Approximate values from a learned model for known or invented materials.

## InS [R-3m]
ML-r2SCAN+rVV10 results
modulus of rigidity: 17 GPa

## MnFe2Co3 [P4/mmm]
ML-r²SCAN results
plasma frequency ωp: 5.0 eV

## Y2SiO5(10-1) (C2/c)/BaSe(100) (Fm-3m) junction
ML-r2SCAN+rVV10 with HSE06 band edges results
valence band lineup (Y2SiO5 measured from BaSe): -2.5 eV

## Zr4MnRh3 [P4/mmm]
ML-r²SCAN results
formation energy per atom: -0.6 eV per atom

## In0.8125Al0.1875As/Zn0.5625Mg0.4375Te on ZnTe(001)
ML-HSE06 + SOC results
remark: this method failed a lab check
conduction band lineup (Zn0.5625Mg0.4375Te measured from In0.8125Al0.1875As): 1.4 eV

## Rb8PdBi3 [Pm-3m]
ML-HSE06+D3 results
predicted band gap Eg: 0.0 eV

## RhPt4 [I4/m]
ML-r²SCAN results
formation energy per atom: 0.0 eV per atom

## Ba5In4Te4S7 [Imm2], point defect Sb_Te, under the most favorable growth conditions for the defect
ML-r2SCAN+rVV10 with HSE06 band edges results
remark: further charges may be stable
ΔHf (EF = E_VBM + Eg/2): 1.0 eV

## K3Rb2Sc25S40 [P-1], T/K = 300
ML-r²SCAN results
κ_lat without phonon-isotope scattering: 1.6 W/m-K

## GaAs1−xSbx (x = 0.125)/AlxGa1−xP (x = 0.1875) interface on a (001) GaP substrate
ML-HSE06 + SOC results
remark: this method failed a lab check
conduction band lineup (Al0.1875Ga0.8125P measured from GaAs0.875Sb0.125): 0.1 eV

## C17H17NO5 [P-1], diffusion of interstitial C, ion charge: 2, path: the easiest
ML-HSE06 on a learned potential's paths results
migration energy: 0.8 eV

## amorphous Si89Ge6Mg5 oxide
ML-r2SCAN+rVV10 results
remark: a learned potential made the glass
elastic modulus: 67 GPa